Task: estimate the ML-RPBE result for a (01-1)-oriented surface of triclinic Ta$_{3}$Co$_{6}$S$_{13}$ [P-1, no. 2].
Answer: RPBE ΔE$_{ads}$(*O) 1.1 eV

Task: estimate the ML-PBEsol result for orthorhombic WMoCLu [Pmm2, no. 25].
Answer: ΔH$_{f}$ -0.2 eV per atom

Q: What does ML-HSE06 with spin–orbit coupling give for the AlAs$_{0.75}$P$_{0.25}$/MgS heterojunction, pseudomorphic on GaP$_{0.75}$Sb$_{0.25}$(001) (remark: this method failed a lab check)?
A: The conduction band offset ΔE$_{c}$ (positive if lower in the first layer) is 0.3 eV.

Q: What does ML-r²SCAN+rVV10 with HSE06 band edges give for the Pb(100)/monolayer Bi$_{2}$Te$_{3}$ junction (remark: this method failed a lab check)?
A: The n-type barrier height is -0.7 eV.